# Predictions of a model fitted to DFT for real and hypothetical materials (not first-principles results)

Within ML-HSE06 + spin-orbit coupling, the CdSe/Hg₀.₃₁₂₅Zn₀.₆₈₇₅Se₀.₃₇₅Te₀.₆₂₅ heterojunction, strained to InAs (110) (remark: this method failed a lab check) is found to have a hole barrier from the first layer into the second of -0.71 eV. Within ML-RPBE, cubic B₃Al(111) in Pm3̄m is found to have an adsorption energy of H by RPBE of -0.38 eV.